Learned estimates of DFT results for real and hypothetical materials (not simulated directly)

When the interchange of one Bi atom and one Cd atom in Bi5 Cd1 La3 (space group P6₃/mcm) (charge: 0) is calculated with ML-r2SCAN+rVV10, the energy to exchange two nearby atoms is 1.02 eV.

We ran ML-r2SCAN+rVV10 with HSE06 band edges on Ir(111) bonded to andalusite-type Al₂SiO₅(101) and found that its electron barrier is 3.40 eV.

We ran ML-r2SCAN on LaAu2AgP2 (space group P-3m1) and found that its shear modulus is 27.1 GPa.

When a film of B₀.₈Sr₀.₂O₁.₄ on InGaP₂ is calculated with ML-r2SCAN with hybrid band edges (remark: a learned potential made the glass; this method failed a lab check), the electron barrier is 3.28 eV.

We ran ML-r2SCAN+rVV10 on MoSi₂(110)/ML GaS and found that its unrelaxed work of separation is 0.58 J/m².

We ran ML-r2SCAN+rVV10 on a Br6 Pd1 Rb2(1 0 0) slab (space group Fm-3m) and found that its surface energy is 0.22 J/m².

When Al₂O₃–MgO–SiO₂ glass (29 mol% Al₂O₃, 36.1 mol% MgO, 34.8 mol% SiO₂) is calculated with ML-r2SCAN+rVV10 (remark: a learned potential made the glass), the Young's modulus is 114 GPa.

When Mg2In3MoS8 (space group Cm) is calculated with ML-HSE06, the estimated band gap is 1.55 eV.